Surrogate-model predictions

Within ML-estimated HSE06, the Ta_Ge-Cu_i complex in α-quartz GeO2 (P3121) is found to have a binding energy (positive if they attract) (Ta_Ge(+1) + Cu_i(+1) → Ta_Ge–Cu_i(+2)) of -0.52 eV.
The Mg_Zr-Cl_i complex in monoclinic ZrO2 (P21/c) was studied in ML-predicted HSE06 (remark: shallow levels aren't counted), where its energy of the +1/-1 transition above the valence band top equals 1.32 eV.